| crystal | space group | theory | remark | result |
|---|---|---|---|---|
| C7H8O2S | P21/c | ML-r²SCAN | without LO-TO splitting | ω_max(Γ) 3193 cm^-1 |
| In0.5625Ga0.4375P/Hg0.0625Mg0.9375S0.625Se0.375 on GaAs(001) | - | ML-HSE06 with spin–orbit coupling | this method failed a lab check | valence band offset (In0.5625Ga0.4375P relative to Hg0.0625Mg0.9375S0.625Se0.375) 1.37 eV |